MgLa contact on diamond (100)
functional: ML-r2SCAN with HSE06 band edges
remark: this method failed a lab check
Schottky barrier to the conduction band: 4.44 eV